To the reader: each result here is what a machine-learned model estimates the named functional would give, not a calculation or measurement. Some random noise has been added.

In the case of Mo at an interstitial site directly beside the Ru-on-Y substitution in Y2O3, the pairing energy (isolated neutral defects minus neutral pair, positive if bound) from surrogate HSE06 is 3.60 eV.
System: substitutional vanadium on the In site and Ge substituting for In on neighbouring sites in bixbyite In2O3 (remark: all defects neutral); functional: surrogate HSE06; defect-defect binding energy: about -0.56 eV.
In the surrogate HSE06 description of substitutional vanadium on the Ti site immediately neighbouring the Al_Ti substitutional defect in rutile TiO2, the neutral-state binding energy is about 3.2 eV.
When the first-neighbour pair formed by an interstitial Hf atom and C at a site normally held by P in zinc-blende InP is treated with surrogate HSE06, the pair binding energy (neutral charge states, negative if unbound) is 2.1 eV.
This section concerns the Cr-on-Cd substitution paired with substitutional Bi on the Te site at nearest-neighbour distance in CdTe, whose pair binding strength (energy by which the neutral pair lies below its separate neutral constituents) in surrogate HSE06 is 1.7 eV.
[surrogate HSE06] The pair binding energy for one Au atom in place of a host Ge atom paired with an extra W atom between lattice sites at nearest-neighbour distance in quartz-type GeO2 (remark: all defects neutral) is 6.7 eV.
For the first-neighbour pair formed by a single F atom replacing O and P occupying one O site in fluorite CeO2 (remark: all defects neutral), we find the surrogate HSE06 pair binding energy to be 1.77 eV.
Note that the surrogate HSE06 pair binding energy (energy of the isolated neutral defects minus that of the neutral pair) for W at a site normally held by Ge and an interstitial H atom on neighbouring sites in quartz-type GeO2 is 2.8 eV.
Note on an extra Cu atom on the monolayer immediately neighbouring an added Li atom on top of the layer in monolayer MoTe2: binding energy (cost of moving the two defects far apart, all species neutral) with surrogate HSE06 is 1.1 eV.
Entry for a complex of an adsorbed Cr atom and Al substituting for W at nearest-neighbour separation in monolayer WSe2: surrogate HSE06 defect-pair binding energy (all species neutral, positive for attraction) = 2.9 eV.
Checked the surrogate HSE06 pair stabilization energy (energy saved by combining two neutral defects into a neutral complex) for a complex of one Ta atom in an interstitial position and one Ge atom in place of a host Sc atom at nearest-neighbour separation in Sc2O3 (Ia-3) and got 2.0 eV.
The table lists the surrogate HSE06 pair stabilization energy (energy saved by combining two neutral defects into a neutral complex) for the first-neighbour pair formed by one Ba atom in place of a host La atom and one Pd atom in an interstitial position in hexagonal La2O3 as 3.88 eV.
Question: For a vacancy on the Ga sublattice as a nearest neighbour of substitutional P on the N site in wurtzite GaN, what is the pairing energy (isolated neutral defects minus neutral pair, positive if bound) in surrogate HSE06? Answer: 3.66 eV.
Within the surrogate HSE06 approximation, the binding energy (energy released when two neutral defects form a neutral pair) for Re on the Zr sublattice directly beside one Ta atom in place of a host Zr atom in ZrO2 (P21/c) takes the value 2.9 eV.
Note on a single Ag interstitial next to the S_i defect in Hf0.5Zr0.5O2 in hafnia's polar orthorhombic form, with Hf and Zr in alternate (001) planes (remark: all defects neutral): binding energy with surrogate HSE06 is 4.0 eV.
